According to ML-r2SCAN meta-GGA, CaPtSn2O6 (space group P3m1) (at 300 K) has an isotope-pure lattice thermal conductivity (LTC) of 10.6 W/m-K.
According to ML-r2SCAN meta-GGA, LaTaO$_4$ (space group P2$_1$/c) (temperature: 300) has an average lattice thermal conductivity κ$_L$ at 300 K without isotope scattering (Boltzmann transport equation, r2SCAN) of 2.45 W/m-K.